Machine-learning estimates, not calculations

formula  space group  system  functional  result
monoclinic ZrO2  P21/c  Cu atom at an interstitial site beside Sc replacing a Zr atom  surrogate HSE06  binding energy (positive if they attract) (Fermi level at the host's own trapped hole's level) 0.37 eV
cuprite Cu2O  -  interstitial F next to interstitial H  surrogate HSE06  binding energy at E_F = mid-gap 1.1 eV
cubic BAs  F-43m  N_i interstitial beside Re on the B site  ML-estimated HSE06  binding energy (positive if they attract) (Re_B(+1) + N_i(0) → Re_B–N_i(+1)) 1.66 eV
InGaZnO4  P2/m  single F interstitial in the first coordination shell of substitutional Nb on the In site, an ordered alloy  ML-estimated HSE06  neutral binding energy 2.94 eV